Output of a DFT surrogate for materials that may not exist (not first-principles results)

When a F self-interstitial in monoclinic YTaF8 in P2_1, no. 4 is calculated with ML-r²SCAN with HSE06 band edges (remark: further charges may be stable), the trap level Et − Ev (+/0) is 1.4 eV. We ran ML-r²SCAN with HSE06 band edges on a Zn dopant on a Be site in hexagonal BeTe in P6_3mc, no. 186 (remark: further charges may be stable) and found that its trap level Et − Ev (+/0) is 0.0 eV. When a Fe dopant on a Mg site in hexagonal MgSe in P6_3mc, no. 186 is calculated with ML-HSE (remark: further charges may be stable), the trap level Et − Ev (+/0) is 1.0 eV. We ran ML-HSE on a Zr dopant on an Y site in orthorhombic YF3 in Pnma, no. 62 (remark: further charges may be stable) and found that its trap level Et − Ev (+/0) is 7.4 eV.